Surrogate-model predictions for possibly hypothetical materials (not first-principles results).

We ran ML-r2SCAN+rVV10 on amorphous Sn64In16Zn12Ga8 oxide (remark: a learned potential made the glass) and found that its Young modulus is 123 GPa.
We ran ML-r2SCAN with HSE06's shift on amorphous La32.1Si6.6O61.3 (remark: a learned potential made the glass; this method failed a lab check) and found that its predicted Eg (Tauc) is 5.23 eV.
We ran ML-r2SCAN meta-GGA on La9MnNi6Sn9Pt4 (P2/m, monoclinic) and found that its formation energy is -0.83 eV per atom.
We ran ML-r2SCAN meta-GGA on melt-quenched amorphous Zn0.47Hf0.46Sr0.07O1.46 (remark: a learned potential made the glass) and found that its static dielectric constant ε0 is 16.5.